1. Y3Mn5In5Fe2O25 in Pbam, at 300 K: ML-r²SCAN+U isotopically pure lattice thermal conductivity 3.9 W m⁻¹ K⁻¹
2. Bi₂GeO₄ in R3̄m, (0001) surface, from the bulk band edges: ML-r²SCAN+rVV10 VBM depth below vacuum 4.57 eV
3. Al₀.₁₂₅Ga₀.₈₇₅As₀.₇₅P₀.₂₅/AlGaAs (Al content 87.5%) heterojunction, strained to GaAs (110): ML-HSE06+SOC (remark: this method failed a lab check) valence-band edge of Al₀.₁₂₅Ga₀.₈₇₅As₀.₇₅P₀.₂₅ above that of Al₀.₈₇₅Ga₀.₁₂₅As 0.35 eV
4. glassy HfO₂-ZnO-Ga₂O₃ (molar ratio 54.1:35.4:10.5): ML-r²SCAN+rVV10 (remark: a learned potential made the glass) modulus of elasticity 122 GPa
5. MoFe6Sb4 in I4mm, (100) surface: ML-r²SCAN work function 4.47 eV
6. Al₄Ba₃Ge₄ in C2/m: ML-r²SCAN estimated Eg 0.00 eV
7. HfPrCs₂F₁₃ in P1̄: ML-r²SCAN ε_inf 2.33
8. Ni(111) coating on CaZrO₃(001): ML-r²SCAN+rVV10 with HSE06 band edges Schottky barrier to the conduction band 1.94 eV
9. glassy Bi₀.₆₃Y₀.₃₂Ta₀.₀₅O₀.₈₆N₀.₄₆: ML-r²SCAN with HSE06's shift (remark: a learned potential made the glass; this method failed a lab check) estimated E_Tauc 2.54 eV
10. CoBa₂B₆O₁₂ in R3̄, (213̄1) surface, from the bulk band edges: ML-r²SCAN VBM depth below vacuum 5.31 eV
11. ZrO₂ with a crystalline Mo₃Ti overlayer: ML-r²SCAN (remark: a learned potential made the glass; this method failed a lab check) WF_eff 3.83 eV
12. rhombohedral BaTiF₆(112̄0) grown on orthorhombic Rb₂PtS₂(011), coincidence cell 2: ML-r²SCAN+rVV10 (remark: this method failed a lab check) separation work 0.37 J/m^2